Regarding NH₄CuCl₃, its ML-estimated index of refraction is 1.80. Regarding CsBi₀.₀₈Sb₀.₉₂F₆, its ML-estimated index of refraction is 1.40. Regarding CaAl₂Ge₂O₈, its ML-estimated index of refraction is 1.63.